# Machine-learning estimates (not simulated directly)

- V3AlFe8Co4 [Pm-3m]: ML-r2SCAN bulk modulus K 168 GPa
- Sr4As2Bi [P-4]: ML-r²SCAN+rVV10 G 18.4 GPa
- cubic RhSbSe [P213, #198], point defect Ir_Se, at the chemical potential limit most favorable to the defect: ML-r²SCAN with HSE06 band edges (remark: further charges may be stable) defect formation energy at mid-gap 2.19 eV
- orthorhombic MgZn2Te3 [Imm2, #44]: ML-HSE06 predicted VBM–CBM gap 2.56 eV
- orthorhombic Mg2Be2ZnHgTe6 [Pbcn, #60]: ML-r²SCAN and r²SCAN+rVV10 optical dielectric constant 7.04
- amorphous B62Hf38 oxide: ML-r2SCAN (remark: a learned potential made the glass) static relative permittivity 8.8
- NaF(001) (rock salt structure) with a Ni(111) overlayer: ML-r²SCAN+rVV10 with HSE06 band edges Ec − EF at the interface 4.02 eV
- Al-ended Ta2AlC(0001) (211 MAX structure) with a Pt(001) overlayer: ML-r²SCAN+rVV10 (remark: this method failed a lab check) work of separation (WoS) 5.41 J/m^2
- cubic Sr8BC3 [Pm-3m, #221]: ML-r2SCAN resistivity ρ at 300 K 33.5 μΩ-cm
- cubic LiPd2Sn(100) [Fm-3m, #225]: ML-r2SCAN WF 3.92 eV
- InGaAs2(100) (P-4m2) [zincblende (110)] deposited on AlAs(110) (F-43m): ML-r²SCAN+rVV10 with HSE06 band edges valence band offset (InGaAs2 relative to AlAs) 0.66 eV
- monoclinic FrHBrF [Pm, #6]: ML-r²SCAN+rVV10 electron effective mass m* 0.37 m0
- tetragonal Ra3Fe2O6(001) [I4/mmm, #139], from the bulk band edges: ML-HSE06 IP 4.10 eV
- film of Ta3Y on amorphous HfSiO4, with 2 interfacial O atoms per nm²: ML-r2SCAN (remark: a learned potential made the glass) work of adhesion Wad for rigid separation 2.48 J/m^2
- P6/mmm YCu5(0001) on Fm-3m RbCl(100), fit 2: ML-r²SCAN+rVV10 with HSE06 band edges (remark: this method failed a lab check) Ec − EF at the interface 1.65 eV
- rhombohedral CaB9O [R-3m, #166], calcium vacancy (V_Ca) diffusion, ion charge: 2, path: the easiest: ML-HSE06 on a learned potential's paths migration barrier Em 1.58 eV
- PdSi/AlSb(110): ML-r2SCAN interfacial energy 0.44 J/m^2
- Pt(Y) alloy at 550 K: ML-r2SCAN free energy of grain boundary segregation -0.73 eV
- melt-quenched amorphous Si0.56Ca0.44O1.56: ML-r2SCAN (remark: a learned potential made the glass) static relative permittivity 8.1
- monoclinic V2W2O11 [P21, #4]: ML-r²SCANh optical dielectric constant 5.07
- R-3m PtTe(0001) on P-3m1 CaMg2As2(0001): ML-r²SCAN+rVV10 (remark: this method failed a lab check) work of interfacial separation 0.59 J/m^2
- amorphous Sb11Ge11Hf75Se3: ML-r²SCAN+rVV10 (remark: a learned potential made the glass) density 12.60 g/cm3
- GaN/Cd0.0625Zn0.9375O on GaN(0001): ML-HSE06 with spin–orbit coupling (remark: this method failed a lab check) valence band offset (GaN relative to Cd0.0625Zn0.9375O) -0.15 eV
- rhombohedral KRb3Nb4N8 [R-3m, #166]: ML-r2SCAN ΔHf -0.88 eV atom⁻¹